Learned estimates of DFT results for real and hypothetical materials

Q: What does ML-r2SCAN shifted to the HSE06 gap + spin-orbit coupling give for trigonal sodium magnesium chromium fluoride NaMgCrF6 (P-31c)?
A: The η_max of an ideal 0.5 μm thick solar cell (direct transitions only) is 0.1 %.

Task: estimate the ML-r2SCAN+rVV10 shifted to the HSE06 gap result for monoclinic C11H11N3Mg6S (Cc).
Answer: η_max of an ideal 0.5 μm thick solar cell (direct transitions only) 0.0 %

Task: estimate the ML-r2SCAN shifted to the HSE06 gap result for CuAlSiSe4 (I-4).
Answer: η_max of an ideal 0.5 μm thick solar cell (direct transitions only) 3.8 %

Q: What does ML-r2SCAN+U shifted to the HSE06 gap give for monoclinic actinium nickel platinum oxide Ac2NiPtO6 (C2/m)?
A: The η_max of an ideal 0.5 μm thick solar cell (direct transitions only) is 0.8 %.

Q: What does ML-r2SCAN shifted to the HSE06 gap give for monoclinic RbIn(SO4)2 (P2/c)?
A: The η_max of an ideal 0.5 μm thick solar cell (direct transitions only) is 0.0 %.

Q: What does ML-r2SCAN+rVV10 shifted to the HSE06 gap give for rhombohedral cadmium rubidium bromide CdRb6Br8 (R-3)?
A: The η_max of an ideal 0.5 μm thick solar cell (direct transitions only) is 0.0 %.

Task: estimate the ML-r2SCAN+rVV10 shifted to the HSE06 gap result for rhombohedral rubidium thallium copper chloride RbTlCu2Cl6 (R-3).
Answer: η_max of an ideal 0.5 μm thick solar cell (direct transitions only) 29.2 %

Q: What does ML-r2SCAN shifted to the HSE06 gap give for orthorhombic lithium tin rhodium fluoride Li2SnRhF8 (Cmmm)?
A: The η_max of an ideal 0.5 μm thick solar cell (direct transitions only) is 2.2 %.